Surrogate-model predictions

Formula & Space group & System & Functional & Remark & Result \\
\hline
β-Si3N4 & P63/m & single Al atom replacing Si with La on the Si sublattice as its nearest neighbour & ML-estimated HSE06 & - & binding energy (Fermi level at mid-gap) -0.66 eV \\
ZnO & P63mc & Mn migration by the interstitial mechanism, wurtzite, charge +4 & surrogate r2SCAN & - & diffusion barrier 1.25 eV \\
bixbyite In2O3 & - & S_O substitution paired with tellurium replacing an oxygen atom & ML-predicted HSE06 & - & binding energy of the neutral pair 0.36 eV \\
θ-Al2O3 & - & Te_O substitutional defect next to Hf at a site normally held by Al & surrogate HSE06 & - & binding energy evaluated at mid-gap 0.25 eV \\
rutile TiO2 & P42/mnm & Hf on Ti's site next to Li on Ti's site & ML-HSE06 & shallow levels aren't counted & 0/-1 level, VBM-referenced 0.33 eV \\
monoclinic ZrO2 & P21/c & substitutional Ge on the Zr site as a nearest neighbour of Ba occupying one Zr site & estimated HSE06 & - & energy released by the reaction Ba_Zr(-2) + Ge_Zr(0) → Ba_Zr–Ge_Zr(-2) 0.92 eV \\
β-Ga2O3 & - & Cd_Ga-Ge_Ga complex & ML-estimated HSE06 & shallow levels aren't counted & +2/+1 level, VBM-referenced 0.25 eV \\
crystalline InGaZnO4, with Ga and Zn ordered in rows & - & nearest-neighbor pair of Si in place of one Ga atom and Na substituting for In & surrogate HSE06 & shallow levels aren't counted & position of the +1/0 level above the VBM 0.31 eV \\
4H-SiC & P63mc & S at a Si site paired with Sc replacing a C atom & surrogate HSE06 & shallow levels aren't counted & CBM-referenced depth of ε(+2/+1) 2.48 eV \\
diamond-cubic Ge & Fd-3m & Cl_Ge-Cu_i complex & estimated HSE06 & - & complex binding energy for total charge 0 1.08 eV \\
zinc-blende BN & - & Be replacing a B atom paired with Br replacing a N atom & ML-HSE06 & - & binding energy for Be_B(-1) + Br_N(0) → Be_B–Br_N(-1) 0.77 eV \\
monoclinic HfO2 & - & nearest-neighbor pair of interstitial Mn and a C atom occupying a Hf site & surrogate HSE06 & - & charge-conserving binding energy for C_Hf(0) + Mn_i(+3) → C_Hf–Mn_i(+3) 2.52 eV \\
Sc2O3 & Ia-3 & 0 state of mobile interstitial Pd, bixbyite & ML-estimated r2SCAN & - & kinetic barrier to long-range diffusion 0.99 eV \\
bulk 2H-WSe2 & - & complex of the Ni_W substitutional defect and Zr at a site normally held by W at nearest-neighbour separation & estimated HSE06 & - & binding energy (positive if they attract) (Fermi level at the valence band's top) 0.24 eV \\
hafnon, HfSiO4 & - & Al on the Hf sublattice in the first coordination shell of a single Mg atom replacing Hf & ML-predicted HSE06 & - & charge-conserving binding energy for Al_Hf(-1) + Mg_Hf(-1) → Al_Hf–Mg_Hf(-2) 0.25 eV \\
wurtzite AlN & - & Cd_Al-V_Al pair carrying total charge -4 & ML-r2SCAN & - & migration enthalpy 2.4 eV \\